| Formula | Space group | System | Theory | Formation energy of a close antisite pair [eV] |
|---|---|---|---|---|
| SnV4Se8 | I-4m2 | Sn and V on each other's sites, charge: 0 | ML-r2SCAN meta-GGA | 1.42 |